Within ML-DFT (r2SCAN), an In3Zr electrode on Al2O3 (remark: a learned potential made the glass) is found to have a unrelaxed work of separation of 0.64 J/m².

Within ML-DFT (r2SCAN), a crystalline Ru3Pd electrode on Al2O3, interfacial oxygen 2 nm⁻² (remark: a learned potential made the glass) is found to have a unrelaxed work of separation of 1.40 J/m².

Within ML-DFT (r2SCAN), a crystalline Lu3Ti electrode on ZrO2 (remark: a learned potential made the glass) is found to have a unrelaxed work of separation of 5.18 J/m².

a Mo3V electrode on HfO2, interfacial oxygen 2 nm⁻² was studied in ML-DFT (r2SCAN) (remark: a learned potential made the glass), where its unrelaxed work of separation equals 2.96 J/m².

Within ML-DFT (r2SCAN), a TcSi electrode on HfO2, interfacial oxygen 7 nm⁻² (remark: a learned potential made the glass) is found to have a unrelaxed work of separation of 2.86 J/m².

a MnSb electrode on SiO2 was studied in ML-DFT (r2SCAN) (remark: a learned potential made the glass), where its unrelaxed work of separation equals 0.04 J/m².

Within ML-DFT (r2SCAN), a crystalline TaIr electrode on Al2O3 (remark: a learned potential made the glass) is found to have a unrelaxed work of separation of 3.27 J/m².

Within ML-DFT (r2SCAN), a largely disordered CrAl electrode on HfO2, interfacial oxygen 2 nm⁻² (remark: a learned potential made the glass) is found to have a unrelaxed work of separation of 2.91 J/m².

largely disordered Zr3Pt on amorphous HfSiO4 was studied in ML-DFT (r2SCAN) (remark: a learned potential made the glass), where its unrelaxed work of separation equals 3.09 J/m².

a crystalline Mg3Sc electrode on ZrO2, interfacial oxygen 4.5 nm⁻² was studied in ML-DFT (r2SCAN) (remark: a learned potential made the glass), where its unrelaxed work of separation equals 3.70 J/m².

Within ML-DFT (r2SCAN), a Hf3Mo electrode on ZrO2 (remark: a learned potential made the glass) is found to have a unrelaxed work of separation of 4.24 J/m².

Within ML-DFT (r2SCAN), a Ni3Pt electrode on ZrO2 (remark: a learned potential made the glass) is found to have a unrelaxed work of separation of 1.90 J/m².

Within ML-DFT (r2SCAN), a Sb3Tl electrode on HfO2 (remark: a learned potential made the glass) is found to have a unrelaxed work of separation of 0.38 J/m².

Within ML-DFT (r2SCAN), a Sn3Pd electrode on ZrO2 (remark: a learned potential made the glass) is found to have a unrelaxed work of separation of 0.41 J/m².

a crystalline W3Os electrode on HfO2 was studied in ML-DFT (r2SCAN) (remark: a learned potential made the glass), where its unrelaxed work of separation equals 2.97 J/m².

Within ML-DFT (r2SCAN), a crystalline Ta3In electrode on HfO2 (remark: a learned potential made the glass) is found to have a unrelaxed work of separation of 2.73 J/m².

an AlBe electrode on ZrO2 was studied in ML-DFT (r2SCAN) (remark: a learned potential made the glass), where its unrelaxed work of separation equals 2.55 J/m².

crystalline Ti3TaC4 on amorphous Al2O3 with 2 O/nm² between them was studied in ML-DFT (r2SCAN) (remark: a learned potential made the glass), where its unrelaxed work of separation equals 2.65 J/m².

a LaTl electrode on ZrO2 was studied in ML-DFT (r2SCAN) (remark: a learned potential made the glass), where its unrelaxed work of separation equals 3.04 J/m².

a crystalline TcW electrode on Al2O3, interfacial oxygen 4.5 nm⁻² was studied in ML-DFT (r2SCAN) (remark: a learned potential made the glass), where its unrelaxed work of separation equals 2.10 J/m².

a Tl3Si electrode on HfO2 was studied in ML-DFT (r2SCAN) (remark: a learned potential made the glass), where its unrelaxed work of separation equals 0.47 J/m².

Within ML-DFT (r2SCAN), a BeZr electrode on Al2O3, interfacial oxygen 4.5 nm⁻² (remark: a learned potential made the glass) is found to have a unrelaxed work of separation of 2.84 J/m².

a crystalline MoNb electrode on Al2O3 was studied in ML-DFT (r2SCAN) (remark: a learned potential made the glass), where its unrelaxed work of separation equals 2.50 J/m².

Within ML-DFT (r2SCAN), an AlRu electrode on SiO2 (remark: a learned potential made the glass) is found to have a unrelaxed work of separation of 0.94 J/m².

a RuZn electrode on SiO2 was studied in ML-DFT (r2SCAN) (remark: a learned potential made the glass), where its unrelaxed work of separation equals 0.36 J/m².

a crystalline Ru3MoN4 electrode on HfO2, interfacial oxygen 7 nm⁻² was studied in ML-DFT (r2SCAN) (remark: a learned potential made the glass), where its unrelaxed work of separation equals 3.12 J/m².

a crystalline MoTiC2 electrode on Al2O3 was studied in ML-DFT (r2SCAN) (remark: a learned potential made the glass), where its unrelaxed work of separation equals 0.94 J/m².

largely disordered Hf3Ni on amorphous Al2O3 with 2 O/nm² between them was studied in ML-DFT (r2SCAN) (remark: a learned potential made the glass), where its unrelaxed work of separation equals 3.78 J/m².

Within ML-DFT (r2SCAN), a Mo3Ga electrode on Al2O3, interfacial oxygen 2 nm⁻² (remark: a learned potential made the glass) is found to have a unrelaxed work of separation of 1.78 J/m².

a PtSc electrode on HfO2, interfacial oxygen 7 nm⁻² was studied in ML-DFT (r2SCAN) (remark: a learned potential made the glass), where its unrelaxed work of separation equals 3.90 J/m².

a Hf3Cr electrode on HfSiO4, interfacial oxygen 7 nm⁻² was studied in ML-DFT (r2SCAN) (remark: a learned potential made the glass), where its unrelaxed work of separation equals 2.18 J/m².

Within ML-DFT (r2SCAN), a Zr3Sn electrode on SiO2 (remark: a learned potential made the glass) is found to have a unrelaxed work of separation of 1.30 J/m².